{"formula": "Sr3Sn2O7(100) [Cmcm] grown on ZnO(0001)A [P63mc]", "xc": "ML-r2SCAN+rVV10 with HSE06 band edges", "valence offset (film less substrate) [eV]": -0.6}
{"formula": "rhombohedral Sm3AgSiS7", "sg": "R3, #146", "xc": "ML-DD-r2SCANH with spin-orbit coupling", "remark": "4f levels left out", "predicted band gap [eV]": 3.1}